Calculated results with some random noise added

Q: What does approximate HSE06 give for an empty Si lattice site directly beside the O monovacancy in hafnon (HfSiO4) (remark: v_O–v_Si can rearrange into a lower defect)?
A: The transition level below conduction band (-2/-3) is 1.83 eV.

Task: estimate the approximate HSE06 result for the C_O-La_Zr complex in baddeleyite (ZrO2) (remark: the host may rearrange around C_O–La_Zr(+5); C_O–La_Zr(+5) may not be converged).
Answer: transition level below conduction band (+5/+3) 2.47 eV